Approximate values from a learned model for real and hypothetical materials (not calculations):

ML-DFT-r2SCAN run on PbFCl-type NdOCl (103) surface, from the bulk band edges (remark: 4f levels left out) finished: ionization energy = 6.6 eV